# Approximate values from a learned model for known or invented materials (not simulated directly)

With ML-r²SCAN, we obtain for a (1 1 1) slab of Ni4RuB2Si (I4/mcm) an E_surf of 2.2 J/m^2. Calculations on the (201) surface of TaNb6Ga (Pm-3) with ML-GGA-PBEsol yield a work function Φ of 4.1 eV. With ML-r2SCAN+rVV10, we obtain for C2F6AlCl3Te (Pbcm) an electron band mass of 7 m0. Calculations on Cd2AsPSe7 (Cm) with ML-r²SCAN yield a hole effective mass of 1.1 m0.